Properties predicted by machine learning for materials that may not exist (not calculations)

ScTe2Si (Cmcm); ML-r2SCAN; resistivity times mean free path along best axis: 18.5 ×10⁻¹⁶ Ω m²